Estimated by a model fitted to DFT

Task: estimate the surrogate r2SCAN+rVV10 result for I41/amd LuPO4(110) on F-43m CuBr(110).
Answer: work of separation 0.17 J m⁻²

Q: What does surrogate r2SCAN+rVV10 give for ScN(001) with a CuZn(110) overlayer (remark: this method failed its lab check)?
A: The work of separation is 1.24 J m⁻².

Task: estimate the surrogate r2SCAN+rVV10 result for tetragonal AgLaOS(001) on top of tetragonal Zn3P2(001).
Answer: work of separation 1.48 J m⁻²

Task: estimate the surrogate r2SCAN+rVV10 result for L21 Co2FeAl(110) on top of cubic ZrRu(110).
Answer: work of separation 4.34 J m⁻²